Sb1 Se3 Y1 in P2$_1$/m by ML-r2SCAN+rVV10 shifted to the HSE06 gap → birefringence at long wavelengths 0.28
Si20 Zr19 in Cmcm by ML-r2SCAN → colour CIELAB (L*) 75.8
emplectite BiCuS$_2$(001)/orthorhombic PdSe$_2$(001) by ML-r2SCAN+rVV10 with HSE06 band edges → conduction offset (film less substrate) -0.09 eV
Cu4 Pd1 Pt16 Zn3 in Cm by ML-r2SCAN → cohesive energy with spin-orbit coupling 4.68 eV/atom
Ag4 Al5 Li4 in P4$_3$32 by ML-r2SCAN → states at the Fermi level 0.211 per eV per atom
Ag1 F6 In1 Ni1 in P$\bar{3}$1c by ML-r2SCAN+U → minimum lattice thermal conductivity 0.669 W/(m K)
Br2 Cl4 Rb2 Ta1 in I4/mmm by ML-r2SCAN+rVV10 → electron mass (along c) 1.61 m_e
Gd1 O4 Ta1 in C2/c, calculated at 300 K by ML-r2SCAN → lattice thermal diffusivity 2.18 mm²/s
AgPd(SeO4)2 in C2/m, at 300 K by ML-r2SCAN → tunnelling percent of conductivity 21.6
Ag3 Cu3 Ga2 in P$\bar{6}$2m by ML-r2SCAN → permittivity at 633 nm (ε1) -14.4
Ge14 Mn1 Zn1 in C2/m by ML-r2SCAN → spin polarisation of current 2 %
Sr7Mg9Zn4S20 in P-1, at 300 K by ML-r2SCAN+rVV10 → frequency below which heat is carried (90%) 144 cm-1
Fe5Zn in C2/m by ML-r2SCAN → daylight through a 10 nm film 26.6 %
Al1 Cd2 Ga1 S5 in P2/c by ML-HSE06 → estimated band gap with spin-orbit coupling 2.98 eV
Ge1 In2 Sr3 in Cmcm by ML-r2SCAN → states at Fermi level 0.386 per eV per atom
Au6 Ga1 Sc5 in Immm by ML-r2SCAN → cohesive energy 4.44 eV/atom
SrNi4Ag in F-43m by ML-r2SCAN → magnetic moment 0.306 μB per atom
Ho2PdSi6 in Amm2 by ML-r2SCAN → interband ε2 (1 eV) 36.6
B1 O3 Sr1 in C222$_1$ by ML-r2SCAN+U → electron density of states mass 6.4 m_e
Cd1 I6 Li4 in R$\bar{3}$c by ML-r2SCAN+rVV10 → Debye temperature of the mean phonon frequency 221 K
Co2 Ge7 La3 in Cmmm by ML-r2SCAN → volume 20.0 Å³ per atom
Ag2 B1 In1 S1 Se3 in P1 by ML-r2SCAN+rVV10 and r2SCAN → hole Frohlich coupling 0.89
O4 Y2 Zn1 in Pnma by ML-r2SCAN → Young's modulus 135 GPa
ordered Sr$_{0.5}$Ca$_{0.5}$In$_2$Te$_5$ in P2$_1$/c by ML-r2SCAN → reflectance below the gap 0.290
Al2 Ca1 Mg1 in P4/mmm by ML-r2SCAN → transverse sound speed 4.03 km/s
F6 K2 Sn1 in P4$_2$/mnm by ML-r2SCAN → highest phonon frequency 594 cm-1
Ag1 Mg1 S3 Sb1 in P2$_1$/m by ML-r2SCAN + SOC → conduction spin splitting 0.0 meV
Mn3 Ni1 Te8 in R$\bar{3}$m by ML-r2SCAN+rVV10 → elastic constant (C11) 69 GPa
Bi1 Cu6 S6 in Cm by ML-r2SCAN → interband ε2 (0.5 eV) 29.7
Br6 Fr1 Na2 Sb1 in R3 by ML-r2SCAN shifted to the HSE06 gap + SOC → refractive index at 589 nm (along c) 2.05
Sn(LuBr4)Br in Cc by ML-r2SCAN+rVV10 → elastic constant (C12) 9 GPa
As4 Hg6 Sr1 in P$\bar{6}$m2 by ML-r2SCAN → density 9.5 g/cm³